Machine-learning estimates for possibly hypothetical materials (not first-principles results).

crystal & theory & remark & result \\
\hline
film of hexagonal WS$_2$(0001) on orthorhombic BaCl$_2$(001) & ML-r2SCAN+rVV10 with HSE06 band edges & - & valence-band edge of WS$_2$ above that of BaCl$_2$ 1.59 eV \\
R3m MoS2(0001) on Pnma Sb2Se3(100) & ML-r2SCAN+rVV10 with HSE06 band edges & - & valence-band edge of MoS$_2$ above that of Sb$_2$Se$_3$ -0.17 eV \\
film of rhombohedral RbIO$_3$(11$\bar{2}$0) on rhombohedral Ba$_3$W$_2$O$_9$(01$\bar{1}$2) & ML-r2SCAN+rVV10 with HSE06 band edges & - & valence-band edge of RbIO$_3$ above that of Ba$_3$W$_2$O$_9$ 0.31 eV \\
film of cubic AlAs(110) on rhombohedral NaYS$_2$(10$\bar{1}$4) & ML-r2SCAN+rVV10 with HSE06 band edges & - & valence-band edge of AlAs above that of NaYS$_2$ 1.48 eV \\
film of orthorhombic YScO$_3$(001) on cubic Ba$_2$MgWO$_6$(110) & ML-r2SCAN+rVV10 with HSE06 band edges & - & valence-band edge of YScO$_3$ above that of Ba$_2$MgWO$_6$ 0.44 eV \\
film of cubic AlSb(110) on orthorhombic AlInN$_2$(100) [wurtzite (11-20)] & ML-r2SCAN+rVV10 with HSE06 band edges & - & valence-band edge of AlSb above that of AlInN$_2$ 1.44 eV \\
film of cubic SrZrO$_3$(110) on tetragonal CuGaSe$_2$(103) & ML-r2SCAN+rVV10 with HSE06 band edges & - & valence-band edge of SrZrO$_3$ above that of CuGaSe$_2$ -2.72 eV \\
film of cubic HfO$_2$(111) on tetragonal NdSF(001) & ML-r2SCAN+rVV10 with HSE06 band edges & 4f levels left out & valence-band edge of HfO$_2$ above that of NdSF -1.22 eV \\
film of hexagonal BaAgP(10$\bar{1}$2) on Cu$_2$PbGeTe$_4$(110) [I$\bar{4}$2m], fit 2 & ML-r2SCAN+rVV10 with HSE06 band edges & - & valence-band edge of BaAgP above that of Cu$_2$PbGeTe$_4$ 0.19 eV \\
film of tetragonal SrMoO$_4$(001) on hexagonal MoSe$_2$(0001) & ML-r2SCAN+rVV10 with HSE06 band edges & - & valence-band edge of SrMoO$_4$ above that of MoSe$_2$ -2.82 eV \\
C2/m Gd3BiO3(20-1) on Pm-3m Ca3PN(110) & ML-r2SCAN+rVV10 with HSE06 band edges & 4f levels left out & valence-band edge of Gd$_3$BiO$_3$ above that of Ca$_3$PN 0.95 eV \\
P63mc MgTe(10-10) on Fm-3m SrTe(100) & ML-r2SCAN+rVV10 with HSE06 band edges & - & valence-band edge of MgTe above that of SrTe -0.34 eV \\
Pm-3m SrTiO3(110) on Pm-3m CsCl(110) & ML-r2SCAN+rVV10 with HSE06 band edges & - & valence-band edge of SrTiO$_3$ above that of CsCl 0.90 eV \\
F-43m InP(110) on P42/mnm SnO2(100) & ML-r2SCAN+rVV10 with HSE06 band edges & - & valence-band edge of InP above that of SnO$_2$ 2.58 eV \\
film of hexagonal BeO(10$\bar{1}$0) on cubic SrF$_2$(111) & ML-r2SCAN+rVV10 with HSE06 band edges & - & valence-band edge of BeO above that of SrF$_2$ 2.15 eV \\
film of orthorhombic Bi$_2$TeO$_5$(100) on GaSe(0001) [P6$_3$/mmc] & ML-r2SCAN+rVV10 with HSE06 band edges & - & valence-band edge of Bi$_2$TeO$_5$ above that of GaSe -0.53 eV \\